Crystal & Symmetry & System & Functional & Remark & Result \\
\hline
N-terminated diamond(110)/VPd$_2$ interface & - & - & ML-r2SCAN with HSE06 band edges & this method failed a lab check & electron barrier 2.50 eV \\
bilayer Ti3Se2 & - & - & ML-r2SCAN+rVV10 & this method failed a lab check & work of separation 0.464 J/m² \\
Au(Hf) alloy at 550 K & - & - & ML-r²SCAN & - & free energy of segregation to grain boundaries -0.18 eV \\
TiNi3 on GaAs(110) & - & - & ML-r²SCAN & - & interface energy 1.14 J/m² \\
ZnS(001)/VIr$_3$ interface & - & - & ML-r2SCAN with HSE06 band edges & this method failed a lab check & electron barrier 1.24 eV \\
In$_{12}$ScY$_3$ & P4/mmm, No. 123 & - & ML-r²SCAN & - & energy of formation -0.48 eV per atom \\
YFeNaH$_6$ & P312, No. 149 & - & ML-r2SCAN+rVV10 & - & energy of formation -0.45 eV per atom \\
Y$_2$Ge$_2$O$_7$ & Fd-3m, No. 227 & (1 1 1) surface plane & ML-r2SCAN+U & - & surface energy 1.62 J/m² \\
CuS$_2$I bilayer & - & - & ML-r2SCAN+rVV10 & this method failed a lab check & work of separation 0.274 J/m² \\
BiBa$_3$P & P4/mbm, No. 127 & - & ML-HSE06 & - & estimated band gap 0.61 eV \\
MgP2 & P43212 & - & ML-r²SCAN & without LO-TO splitting & top optical phonon 468 cm⁻¹ \\
ZrGe2 on AlN(0001) & - & - & ML-r2SCAN with HSE06 band edges & this method failed a lab check & electron barrier 2.46 eV \\
ScAl$_3$N$_4$(010) [wurtzite (11-20)] deposited on CaCN$_2$(01-12) & - & - & ML-r2SCAN+rVV10 with HSE06 band edges & - & valence offset (film less substrate) 0.01 eV \\
Cr & Im-3m & dilute Sb solute & ML-r²SCAN & - & heat of solution from its element 1.21 eV \\
Tl$_{13}$Na$_3$Cs$_8$ & R-3m, No. 166 & (01-12) surface plane & ML-r²SCAN & - & work function 2.03 eV \\
YRbTe$_2$ & P2/c, No. 13 & - & ML-r2SCAN+rVV10 & without LO-TO splitting & top optical phonon 171 cm⁻¹ \\
body-centered cubic Ta & - & dilute Mn dopant & ML-r²SCAN & - & heat of solution from its element 0.27 eV \\
AuTlS & Cmcm, No. 63 & - & ML-r2SCAN and r2SCAN+rVV10 & - & electronic permittivity 9.0 \\
Ca3AgAlP2Se2 & Cc & neutral Se vacancy, Se-rich & ML-HSE06 & - & defect formation energy 3.95 eV \\
P63/mmc Ti(10-10) on Cmce FeSi2(201) & - & - & ML-r2SCAN+rVV10 with HSE06 band edges & this method failed a lab check & electron barrier 1.02 eV \\
amorphous Si57B34S9 oxide & - & - & ML-r²SCAN & a learned potential made the glass & static dielectric constant 3.74 \\
Bi$_2$O$_5$Se & Aem2, No. 39 & F$_{O}$ center, under the most favorable growth conditions for the defect & ML-r2SCAN+rVV10 with HSE06 band edges & further charges may be stable & formation energy with Fermi level in mid gap 0.33 eV \\
Sc$_5$AsS$_6$ & P1, No. 1 & at a temperature of 300 K & ML-r2SCAN+rVV10 & - & isotopically pure lattice thermal conductivity 5.8 W/(m K) \\
CdTbRbTe$_3$ & Cmcm, No. 63 & (0 1 0) surface plane & ML-r2SCAN+rVV10 & 4f levels left out & ionization potential 3.25 eV \\